- bismuth copper scandium selenide Bi2CuScSe5 [Cmc2_1]: ML-HSE06 estimated E_gap 1.1 eV
- Cd6OS5 [P-4m2]: ML-HSE06 estimated E_gap 1.6 eV
- radium titanium sulfide Ra2TiS4 [C2/m]: ML-HSE06 estimated E_gap 3.1 eV
- lanthanum zirconate (La2Zr2O7) [P2_1/c]: ML-HSE06 estimated E_gap 5.4 eV